Approximate values from a learned model for materials that may not exist (not simulated directly):

| Crystal | Space group | System | Method | Remark | Result |
|---|---|---|---|---|---|
| ErH6B | Pmmn | - | ML-r2SCAN+rVV10 | - | hole mass 0.56 m_e |
| PdMg4Lu6Y4 | C2/m | - | ML-r2SCAN | - | estimated band gap 0.00 eV |
| Zn2FeNi4Pd9Rh8 | P42/mmc | - | ML-r2SCAN | - | energy of formation -0.08 eV per atom |
| P-3m1 ZrS2(0001) on Pnma SnSe(100), fit 2 | - | - | ML-r2SCAN+rVV10 | this method failed a lab check | work of separation 0.33 J/m² |
| Al2CuAgS4 | Pc | N substitutional on S | ML-HSE06 | further charges may be stable | transition level above valence band (0/-1) 0.73 eV |
| Ti3Ni4Ge3O16 | P-1 | - | ML-DD-RSH-CAM with spin-orbit coupling | - | estimated band gap 4.94 eV |
| BiMnO5P | P-1 | - | ML-HSE06 | - | estimated band gap 4.19 eV |
| R-3c TeO3(11-20) on P63/mmc WSe2(0001) | - | - | ML-r2SCAN+rVV10 with HSE06 band edges | - | valence offset (film less substrate) -3.20 eV |
| Pt2NiFeCdMn3 | P3m1 | - | ML-r2SCAN | - | shear modulus 49 GPa |
| Sc2MgSe2O2 | P21/c | I substitutional on Se | ML-r2SCAN+rVV10 with HSE06 band edges | further charges may be stable | transition level above valence band (+1/0) 2.52 eV |
| Al4MnLa | Pmma | - | ML-r2SCAN | - | shear modulus 55 GPa |
| MnPo2 | R-3m | - | ML-r2SCAN+rVV10, from the Fermi surface | - | mean plasma frequency 3.61 eV |